These calculated values have been blurred a little, so none is exact

| Compound | Case | Functional | Migration barrier for 3D percolation [eV] |
|---|---|---|---|
| zinc-blende boron nitride | Pt interstitial migration, neutral | approximate HSE06 | 4.14 |